Surrogate-model predictions

ML-estimated r2SCAN+rVV10 run on Re(0001)/Nb2O5(100) interface (remark: this method failed a lab check: a work of adhesion's change between two substrates) finished: work of separation = 1.46 J/m2
ML-estimated r2SCAN+rVV10 run on I4/mcm Fe2B(001) grown on Pm-3m LaPd3(111) finished: work of separation = 2.9 J/m2
ML-estimated r2SCAN+rVV10 run on P4/mmm CuAu(001) grown on P63/mmc Ti3Al(0001) finished: work of separation = 3.75 J/m2
ML-estimated r2SCAN+rVV10 run on Fm-3m Ca(100) grown on Fm-3m Ba2MgWO6(100) (remark: this method failed a lab check: work of separation) finished: work of separation = 2.48 J/m2
ML-estimated r2SCAN+rVV10 run on Pmn21 Ag3PS4(100) grown on Pmn21 AgCd2GaS4(100) finished: work of separation = 0.64 J/m2
ML-estimated r2SCAN+rVV10 run on P-6m2 TaN(10-10) grown on I4/mcm V5Si3(100) finished: work of separation = 3.8 J/m2
ML-estimated r2SCAN+rVV10 run on Pm-3m MgAu(100) on C2/m Ta2Te3(20-1) finished: work of separation = 1.13 J/m2
ML-estimated r2SCAN+rVV10 run on P4/mmm TiAl(001) grown on Cm InGa3N4(010) [wurtzite (11-20)] (remark: this method failed a lab check: work of separation) finished: work of separation = 3.9 J/m2
ML-estimated r2SCAN+rVV10 run on P42/mnm CoGa3(100) grown on P42/ncm AuI(001) (remark: this method failed a lab check: work of separation) finished: work of separation = 0.57 J/m2
ML-estimated r2SCAN+rVV10 run on Pna21 CdP2(100) on Cmcm BaPdS2(010) finished: work of separation = 0.78 J/m2
ML-estimated r2SCAN+rVV10 run on P4/mmm MnIr(101) on Fd-3m Pd13Te3(111) finished: work of separation = 3.39 J/m2
ML-estimated r2SCAN+rVV10 run on P6/mmm YbSi2(10-11) on P-6m2 TaN(11-20) finished: work of separation = 2.6 J/m2
ML-estimated r2SCAN+rVV10 run on Fm-3m TaN(100) grown on P4/mmm TaRu(110) finished: work of separation = 3.73 J/m2
ML-estimated r2SCAN+rVV10 run on P63/mmc Ti(10-10) grown on Cmcm ScGe(010) finished: work of separation = 2.91 J/m2
ML-estimated r2SCAN+rVV10 run on Cmcm Ta3N5(001) on I4/mmm RbAgO(101) finished: work of separation = 1.18 J/m2
ML-estimated r2SCAN+rVV10 run on Ibam Ti6Ge5(110) grown on I4/mmm TiH2(101) finished: work of separation = 2.53 J/m2
ML-estimated r2SCAN+rVV10 run on P213 PdGa(100) grown on P3121 AlAsO4(01-12) (remark: this method failed a lab check: work of separation) finished: work of separation = 1.3 J/m2
ML-estimated r2SCAN+rVV10 run on Fm-3m Ni(100) grown on I4/mmm Ba2ZrS4(101) (remark: this method failed a lab check: work of separation) finished: work of separation = 1.38 J/m2
ML-estimated r2SCAN+rVV10 run on Pm-3m SrHg(100) grown on Pnma Ir2Si(001) finished: work of separation = 2.82 J/m2
ML-estimated r2SCAN+rVV10 run on Fm-3m Mg2Ge(110) grown on Pm-3m LaAlO3(110) finished: work of separation = 1.42 J/m2
ML-estimated r2SCAN+rVV10 run on Pnma Ni3B(001) on P63mc BeO(10-10) (remark: this method failed a lab check: work of separation) finished: work of separation = 1.22 J/m2
ML-estimated r2SCAN+rVV10 run on R-3m LiPb(10-11) grown on P-421m AgYTe2(100) (remark: this method failed a lab check: work of separation) finished: work of separation = 0.56 J/m2
ML-estimated r2SCAN+rVV10 run on I4/mmm SnF4(001) on Fd-3m C(100) finished: work of separation = 0.3 J/m2
ML-estimated r2SCAN+rVV10 run on P-62m TaN(11-20) grown on Pmmn TaNi3(010) finished: work of separation = 3.56 J/m2